Estimated by a model fitted to DFT

{"compound": "Sn(100) (I4_1/amd)/Fe(110) (Im-3m) stack", "method": "estimated r2SCAN+rVV10", "work of separation [J/m²]": 2.88}
{"compound": "I4/mcm Fe2B(001) on Fdd2 Sr3P4(110)", "method": "estimated r2SCAN+rVV10", "remark": "this method failed a lab check: work of separation", "work of separation [J/m²]": 1.43}
{"compound": "Ru5Si3(010) (Pbam)/Tm(10-11) (P6_3/mmc) stack", "method": "estimated r2SCAN+rVV10", "work of separation [J/m²]": 4.15}
{"compound": "Th(100) (Fm-3m)/MgTi2O5(110) (Cmcm) stack", "method": "estimated r2SCAN+rVV10", "remark": "this method failed a lab check: work of separation", "work of separation [J/m²]": 1.71}
{"compound": "NiO(100) (Fm-3m)/BaTiO3(100) (P4mm) stack", "method": "estimated r2SCAN+rVV10", "work of separation [J/m²]": 2.56}
{"compound": "Ho(0001) (P6_3/mmc)/BeSe(111)A (F-43m) stack", "method": "estimated r2SCAN+rVV10", "remark": "this method failed a lab check: work of separation", "work of separation [J/m²]": 2.03}
{"compound": "Ti6Ge5(010) (Ibam)/CaMg2N2(0001) (P-3m1) stack", "method": "estimated r2SCAN+rVV10", "remark": "this method failed a lab check: work of separation", "work of separation [J/m²]": 1.85}
{"compound": "film of K(110) on PtSi(011)", "method": "estimated r2SCAN+rVV10", "remark": "this method has passed no lab check, and failed one on pairs that react", "work of separation [J/m²]": 1.44}
{"compound": "Re(10-10) (P6_3/mmc)/MnPt(001) (P4/mmm) stack", "method": "estimated r2SCAN+rVV10", "work of separation [J/m²]": 4.61}
{"compound": "WN(10-10) (P-6m2)/Nb(110) (Im-3m) stack", "method": "estimated r2SCAN+rVV10", "work of separation [J/m²]": 4.13}
{"compound": "Ho(0001) (P6_3/mmc)/SrS(100) (Fm-3m) stack", "method": "estimated r2SCAN+rVV10", "remark": "this method failed a lab check: work of separation", "work of separation [J/m²]": 0.97}
{"compound": "Pd(110) (Fm-3m)/Ga2Se3(010) (Cc) stack", "method": "estimated r2SCAN+rVV10", "remark": "this method failed a lab check: work of separation", "work of separation [J/m²]": 2.13}